Output of a DFT surrogate (not first-principles results).

With ML-r2SCAN+rVV10, we obtain for Cr(110) bonded to BaSO4(001) (remark: this method failed a lab check) a work of separation of 0.65 J m-2.
With ML-DFT (r2SCAN), we obtain for LaTiNbO6 (space group R3) a me* of 6.4 m_e.
Calculations on Sc3TaH8 (space group I4/mmm) with ML-DFT (r2SCAN) yield a formation enthalpy of -0.61 eV/atom.
With ML-DFT (r2SCAN), we obtain for La3IrMn3Ge2 (space group P-62m) a plasma frequency of 1.74 eV.
With ML-DFT (r2SCAN), we obtain for Sc9Zn2CoSi6 (space group R-3m) a formation enthalpy of -0.65 eV/atom.
With ML-hybrid DFT (HSE06), we obtain for monoclinic Y2ThRu6 (space group #15) an estimated bandgap energy of 0.00 eV.
Calculations on monolayer SnSe on HfSiS with ML-r2SCAN+rVV10 with HSE06 band edges (remark: this method failed a lab check) yield a φBn of 1.30 eV.
With ML-r2SCAN+rVV10 with HSE06 band edges, we obtain for N on O's site in V2O3(SeO3)2 (space group P21/c) (in the growth that favours it most) (remark: further charges may be stable) a formation energy (EF = Eg/2) of 3.98 eV.
Calculations on tetragonal Rb3Sn2I2Cl5 (space group #139) with ML-hybrid DFT (HSE06) yield an estimated bandgap energy of 1.70 eV.
With ML-DFT (r2SCAN), we obtain for a-Si0.88Mg0.12O0.37N1.01 (remark: a learned potential made the glass) a static relative permittivity εr of 8.1.
Calculations on the tetragonal MoSi(110) surface (space group #129) with ML-DFT (r2SCAN) yield a vacuum work function of 4.38 eV.
Calculations on trigonal Ba2NF (space group #143) with ML-r2SCAN+rVV10 yield an estimated bandgap energy of 1.29 eV.
Calculations on the V(100)/single-layer MoS2 junction with ML-r2SCAN+rVV10 yield an unrelaxed work of separation W_sep of 4.63 J m-2.
With ML-r2SCAN+rVV10, we obtain for trigonal Sn2Sb2Se5 (space group #164) a me* of 0.216 m_e.
Calculations on In0.25Al0.75Sb/AlP on In0.25Ga0.75As(001) with ML-HSE06 + SOC (remark: this method failed a lab check) yield a conduction-band edge of AlP above that of In0.25Al0.75Sb of -0.37 eV.
Calculations on a 4H-SiC channel with an amorphous Zr0.9Al0.1O1.95 dielectric with ML-r2SCAN with hybrid band edges (remark: a learned potential made the glass; this method failed a lab check) yield a conduction-band edge of Zr0.9Al0.1O1.95 above that of 4H-SiC of 0.41 eV.
With ML-DFT (r2SCAN), we obtain for the hexagonal Li2LaAu3(10-14) surface (space group #194) a vacuum work function of 3.16 eV.
Calculations on monoclinic CaTeO3 (space group #14) with ML-DFT (r2SCAN) yield a κL (avg., isotopically pure, 300 K, r2SCAN-BTE) of 2.20 W/m·K.
Calculations on the orthorhombic Fe3Al2Si4(010)/hexagonal Ru(10-10) interface with ML-r2SCAN+rVV10 (remark: this method failed a lab check) yield a work of separation of 4.92 J m-2.
Calculations on rhombohedral CaIrIn (space group #166) with ML-DFT (r2SCAN) yield an estimated bandgap energy of 0.00 eV.
Calculations on tetragonal Tb2O2Te(101)/SiO2(101) [P41212] with ML-r2SCAN+rVV10 with HSE06 band edges (remark: 4f levels left out) yield a valence-band edge of Tb2O2Te above that of SiO2 of 4.34 eV.
Calculations on the monoclinic Th2Al2Cd3(110) surface (space group #11) with ML-DFT (r2SCAN) yield a vacuum work function of 3.80 eV.
With ML-G0W0 with spin-orbit coupling, we obtain for monoclinic Cs2Rb2Al2Ga3Se9 (space group #5) an estimated bandgap energy of 3.55 eV.
Calculations on the rhombohedral YSb3Se6(0001) surface (space group #166) with ML-r2SCAN+D4 yield an ionization potential (IP) of 5.95 eV.